# Output of a DFT surrogate for real and hypothetical materials (not first-principles results)

Within ML-r²SCAN+rVV10, Sr2Se4BiSb3 (P-4m2) is found to have an Im ε_inter at ħω = 1.5 eV of 11.
RhSeF5 (Pnma) was studied in ML-r²SCAN+rVV10, where its energy of the next conduction band above the lowest one equals 0.0 eV.
LaPd9Zr2 (P4/mmm) was studied in ML-r2SCAN, where its width of the energy range where the principal components of Re ε differ in sign equals 0.00 eV.
RbYS2 (R-3m) was studied in ML-HSE06, where its index of refraction equals 2.1.
Within ML-r²SCAN+rVV10, MgInYSe4 (I-4) (at 300 K) is found to have a phonon thermal conductivity parallel to c of 1.5 W/(m K).
V4Nb2W3 (P-3m1) was studied in ML-r2SCAN, where its square root of the mean-square Fermi velocity equals 4.5 ×10⁵ m/s.
Cs7Ca2Ta3O13 (C2221) was studied in ML-r2SCAN, where its estimated direct gap Eg,dir with spin-orbit coupling included equals 4.2 eV.
Within ML-r2SCAN, LiCaPS4 (P21/m) is found to have a volume of 22 Å3/atom.
Ir2CS2 (P-3m1) was studied in ML-r²SCAN+rVV10, where its D_calc equals 10 g cm⁻³.
Within ML-r²SCAN+U+rVV10, Mn2SnPdS8 (P-1) (at 300 K) is found to have a thermal diffusivity of the lattice of 5 mm²/s.
a La2Hf2O7(110)/SrSe(100) stack was studied in ML-r²SCAN+rVV10, where its interface dipole equals -0.3 eV.
Within ML-r²SCAN+rVV10, Ba4Sr2Co2WO12 (R3m) is found to have a cohesive energy of 5.8 eV per atom.
Within ML-r2SCAN, Li8Ce3Gd3S6O8 (P4mm) is found to have a volume magnetization μ0M of 0.31 T.
Within ML-r²SCAN+rVV10 with HSE06 band edges, an As-on-Lu antisite in Cs₂KLuAs₂ (#72) (under the most favorable growth conditions for the defect) (remark: further charges may be stable) is found to have a defect formation energy ΔHD,q (q = 0, EF = EV) of 1.3 eV.
Within ML-r2SCAN, CaMg3Zn8 (R3m) is found to have an Im ε_inter at ħω = 3 eV of 9.
Within ML-r²SCAN+rVV10 with HSE06 band edges, a Ba2ZnAs2(010)/BaSrTi2O6(100) [perovskite (110)] stack, fit 2 is found to have a CBO (Ba2ZnAs2 − BaSrTi2O6) of 0.8 eV.
Gd2GaAsO7 (Imma) was studied in ML-r2SCAN, where its highest polar longitudinal optical phonon frequency equals 761 cm^-1.
C10H8I2HgN2S2 (C2/c) was studied in ML-r²SCAN+rVV10 shifted to the HSE06 gap, where its index of refraction n for 589 nm light equals 2.0.
Within ML-r2SCAN, Sc4SnAl3 (P4/mmm) is found to have an AU of 5.
The (01-15) surface of Ca2TmIn3S8 (R3) (from the bulk band edges) was studied in ML-r²SCAN+rVV10 (remark: 4f levels left out), where its electron affinity equals 3.9 eV.
Within ML-r²SCAN+U, LiTiWO4 (P4_122) is found to have an electron density-of-states effective mass of 10 m_e.
Cs2PuBr6 (P-1) was studied in ML-r²SCAN+rVV10 and HSE06, where its intensity of the strongest infrared line equals 170 km/mol.
Within ML-r2SCAN, Lu2SrO4 (Pnma) is found to have an elastic modulus of 200 GPa.
Within ML-r²SCAN+rVV10 with HSE06 band edges, an AlAsO4(01-12)/InP(110) stack is found to have a CBO (AlAsO4 − InP) of 1.4 eV.